Surrogate-model predictions

Q: What does ML-predicted r2SCAN+rVV10 give for a ScRh$_{3}$(100)/SrWO$_{4}$(001) junction (remark: this method failed a lab check: work of separation)?
A: The work of separation is 1.45 J/m².

Q: What does ML-predicted r2SCAN+rVV10 give for a Nb$_{4}$AlC$_{3}$(0001)/CaMoO$_{4}$(101) junction (remark: this method failed a lab check: work of separation)?
A: The work of separation is 1.75 J/m².

Q: What does ML-predicted r2SCAN+rVV10 give for a KNiF$_{3}$(100)/LiOH(001) junction?
A: The work of separation is 0.56 J/m².

Q: What does ML-predicted r2SCAN+rVV10 give for Pnma MoO3(100) on P6/mmm Li3N(10-10)?
A: The work of separation is 1.53 J/m².